Surrogate-model predictions for known or invented materials (not calculations)

compound, theory, remark, electron barrier from the first layer into the second [eV]
β-Al0.75Ga1.25O3/β-Al1.25In0.5Ga0.25O3 on β-Ga2O3(−201), an ML model of a dielectric-dependent hybrid + spin-orbit coupling, this method failed a lab check, 0.05
LaGaO3/BaTiO3 on Sr0.5Pb0.5SnO3(001), an ML model of a dielectric-dependent hybrid + spin-orbit coupling, this method failed a lab check, -1.94